Approximate values from a learned model for materials that may not exist (not simulated directly).

With ML-r²SCAN, we obtain for thulium oxyorthosilicate [P-1] a hole Fröhlich parameter αh of 6.

With ML-HSE06, we obtain for CsSbN2 [I-43m] a predicted SOC-corrected band gap of 2.5 eV.